Surrogate-model predictions

monoclinic ZrO2, interstitial Au (Au(i)) diffusion, singly positive | estimated r²SCAN | migration barrier: 2.4 eV
polar orthorhombic HfO2, interstitial B (B(i)) diffusion, triply negative | surrogate HSE06 | migration barrier: 1.38 eV
theta-Al2O3, Cr(i)-Na(i) pair | estimated HSE06 | pairing energy (positive if bound) for Cr(i)²⁺ + Na(i)¹⁺ -> (Cr(i)-Na(i))³⁺: -0.86 eV
diamond cubic Si, complex of interstitial Cr and interstitial vanadium | ML-predicted HSE06 (remark: shallow levels aren't counted) | (0/1+) thermodynamic transition level above the valence band edge: 1.06 eV
α-quartz SiO2 (No. 154), As(Si)-K(i) pair | ML-HSE06 | pairing energy (positive if bound) for neutral pair from neutral constituents: 4.86 eV
InP (F-43m), Mo migration by the interstitial mechanism, zinc-blende, charge +2 | ML-r²SCAN | migration barrier: 1.16 eV
wurtzite GaN (No. 186), Ge(Ga)-Nb(Ga) pair | ML-estimated HSE06 | pairing energy (positive if bound) for Ge(Ga)¹⁺ + Nb(Ga)²⁺ -> (Ge(Ga)-Nb(Ga))³⁺: -0.88 eV
zinc-blende BN, interstitial Co (Co(i)) diffusion, singly positive | ML-predicted r²SCAN | migration barrier: 1.6 eV
cubic BAs, Hf(B)-H(i) pair | ML-predicted HSE06 (remark: shallow levels aren't counted) | (1+/2+) thermodynamic transition level above the valence band edge: 0.27 eV
4H-SiC (P63mc), S on C's site next to interstitial Li | ML-estimated HSE06 (remark: shallow levels aren't counted) | (1+/3+) thermodynamic transition level above the valence band edge: 1.7 eV
diamond-cubic Ge, As(Ge)-N(i) pair | ML-estimated HSE06 | pairing energy (positive if bound) for EF at midgap: 0.54 eV
rutile GeO2, O-vacancy-assisted migration of O-site N, triply positive | surrogate r²SCAN | migration barrier: 2.21 eV
Sc2O3 (Ia-3), Zr migration by the interstitial mechanism, bixbyite, charge 0 | surrogate r²SCAN | migration barrier: 1.94 eV